These calculated values have been blurred a little, so none is exact

Calculations on yttrium in place of one hafnium atom beside titanium substituting for hafnium in hafnon, HfSiO4 with approximate HSE06 yield a binding energy (positive if they attract) (Ti_Hf(-2) + Y_Hf(-1) → Ti_Hf–Y_Hf(-3)) of -0.57 eV. With approximate HSE06, we obtain for the Mg-on-Al substitution next to a vacancy on the Al sublattice in rhombohedral LaAlO3 (remark: the host may rearrange around Mg_Al–v_Al(0)) a neutral binding energy of 1.7 eV. Calculations on the first-neighbour pair formed by substitutional Si on the Al site and the Al monovacancy in theta-Al2O3 (space group C2/m) with approximate HSE06 (remark: the host may rearrange around Si_Al–v_Al(+2); the host may rearrange around v_Al(+1)) yield a binding energy (positive if they attract) (Si_Al(+1) + v_Al(+1) → Si_Al–v_Al(+2)) of -1.13 eV. With approximate HSE06, we obtain for a complex of C replacing a Si atom and a missing Si atom in 3C-SiC (space group F-43m) (remark: C_Si–v_Si can rearrange into a lower defect; v_Si can rearrange into a lower defect) a binding energy (positive if they attract) (C_Si(0) + v_Si(0) → C_Si–v_Si(0)) of 0.42 eV. Calculations on the nearest-neighbour pair of the Zn_In substitutional defect and substitutional Ge on the In site in bixbyite In2O3 (space group Ia-3) with approximate HSE06 yield a binding energy of the 0 complex of 0.73 eV. With approximate HSE06, we obtain for the Si_Hf-Ti_Hf complex in monoclinic HfO2 an association energy for Si_Hf(-1) + Ti_Hf(-1) → Si_Hf–Ti_Hf(-2) of 0.42 eV. Calculations on Ca in place of one Al atom paired with a Hf atom occupying an Al site in wurtzite AlN with approximate HSE06 yield a binding energy when E_F lies at mid-gap of 0.57 eV. With approximate HSE06, we obtain for a F_O substitution paired with silicon substituting for yttrium in bixbyite Y2O3 a binding energy (attraction positive) for F_O(+1) + Si_Y(+1) → F_O–Si_Y(+2) of 0.15 eV. Calculations on Be on the C sublattice adjacent to a single O atom replacing C in diamond with approximate HSE06 yield a binding energy (positive if they attract) (Be_C(0) + O_C(+1) → Be_C–O_C(+1)) of 4.68 eV. With approximate HSE06, we obtain for Ga on Hf's site next to Si on Hf's site in HfZrO4 (space group Pc) (an ordered alloy) (remark: the host may rearrange around Ga_Hf–Si_Hf(+1)) a pair binding energy at total charge +1 of 0.21 eV. With approximate HSE06, we obtain for the nearest-neighbour configuration of the Ca_Zr substitutional defect and Nb on the Zr sublattice in monoclinic ZrO2 a pair binding energy at total charge -3 of -0.14 eV. Calculations on a nearest-neighbor pair of magnesium on the zinc site and indium in place of one zinc atom in wurtzite ZnO with approximate HSE06 yield a binding energy evaluated at the valence band's top of -0.09 eV. Calculations on P occupying one Si site next to the Zr_Si substitutional defect in α-quartz SiO2 with approximate HSE06 (remark: the host may rearrange around P_Si–Zr_Si(-1)) yield a binding energy when E_F lies at the conduction band's bottom of 1.31 eV. Calculations on Ge on Si's site next to Pt on Si's site in Si-I with approximate HSE06 yield an association energy for Ge_Si(0) + Pt_Si(-1) → Ge_Si–Pt_Si(-1) of 0.2 eV. With approximate HSE06, we obtain for one Al atom in place of a host Ga atom adjacent to N substituting for O in monoclinic Ga2O3 a binding energy (positive if they attract) (Al_Ga(0) + N_O(+1) → Al_Ga–N_O(+1)) of -0.27 eV. Calculations on a vacancy on the Si site next to an O interstitial in beta-Si3N4 with approximate HSE06 (remark: v_Si–O_i can rearrange into a lower defect; v_Si can rearrange into a lower defect) yield a binding energy (attraction positive) for v_Si(0) + O_i(+1) + 2 h⁺ → v_Si–O_i(+3) of 4.29 eV.